Learned estimates of DFT results for known or invented materials (not calculations)

## Y2Au on top of c-BN(110)
ML-r2SCAN results
interface energy: 2.25 J/m²

## BaBi2HfO6 in R3
ML-r2SCAN results
estimated band gap: 3.35 eV